{"compound": "MgZnS2", "space_group": "Pna21", "system": "point defect V(S), under the most favorable growth conditions for the defect", "method": "ML-r2SCAN+rVV10 with HSE06 band edges", "remark": "further charges may be stable", "formation energy at the VBM for charge state 0 [eV]": 2.39}